These calculated values have been blurred a little, so none is exact

crystal & space group & case & method & remark & result \\
\hline
wurtzite AlN & - & Hf_Al-H_i complex & approximate HSE06 & - & transition level above valence band (+2/0) 1.92 eV \\
diamond & - & one Si atom in place of a host C atom in the first coordination shell of interstitial C & approximate HSE06 & - & binding energy (positive if they attract) (Si_C(0) + C_i(-2) → Si_C–C_i(-2)) 3.33 eV \\
zinc-blende GaAs & - & 1NN complex of In substituting for Ga with interstitial Li & approximate HSE06 & - & binding energy (positive if they attract) (In_Ga(0) + Li_i(+1) → In_Ga–Li_i(+1)) 0.34 eV \\
sapphire (Al2O3) & - & nearest-neighbor pair of zinc in place of one aluminum atom and silicon replacing an aluminum atom & approximate HSE06 & - & fixed-charge binding energy (q = 0) 0.49 eV \\
rock-salt MgO & - & Sc substituting for Mg paired with an empty Mg lattice site at nearest-neighbour distance & approximate HSE06 & - & pair binding energy at total charge +2 0.08 eV \\
monoclinic HfO2 & P21/c & single Lu atom replacing Hf and substitutional Ta on the Hf site side by side & approximate HSE06 & - & location of ε(0/-1) above the valence band edge 4.18 eV \\
monoclinic ZrO2 & P21/c & substitutional Al on the Zr site directly beside F occupying one O site & approximate HSE06 & - & binding energy (positive if they attract) (between neutral defects) 5.45 eV \\
diamond cubic Si & Fd-3m & Ge_Si-H_i pair & approximate HSE06 & - & binding energy (positive if they attract) (between neutral defects) 0.27 eV \\
cubic InP & F-43m & Sn substituting for In with Si at a site normally held by In as its nearest neighbour & approximate HSE06 & at or just beyond a band edge in HSE06 & +2/+1 ionization level above the VBM 1.87 eV \\
2H-WS2 & - & empty S lattice site in the first coordination shell of O on the S sublattice & approximate HSE06 & - & transition level below conduction band (0/-1) 0.55 eV \\
hexagonal BN & - & C_N-H_i complex & approximate HSE06 & - & pair binding energy at total charge 0 2.93 eV \\
rutile SnO2 & - & Al substituting for Sn & approximate HSE06 & - & thermodynamic +1/0 level above the valence band 0.39 eV \\